Estimated by a model fitted to DFT

{"formula": "4H-SiC", "case": "one Sn atom in place of a host Si atom as a nearest neighbour of substitutional P on the Si site", "xc": "surrogate HSE06", "E_B (neutral) [eV]": 0.03}
{"formula": "monoclinic HfO2", "case": "nearest-neighbour pair of one Cu atom in an interstitial position and the Ti-on-Hf substitution", "xc": "ML-predicted HSE06", "binding energy of the neutral pair [eV]": 2.06}